| Compound | Symmetry | Case | Method | Result |
|---|---|---|---|---|
| Fm-3m CaF2(110) on P42/nmc ZrO2(101) | - | - | ML-r2SCAN+rVV10 with HSE06 band edges | valence offset (film less substrate) -2.31 eV |
| C₁₄H₃₀CoBi₂O₁₆ | #2 | (100) face, from the bulk band edges | ML-r2SCAN+U+rVV10 | ionization energy 5.59 eV |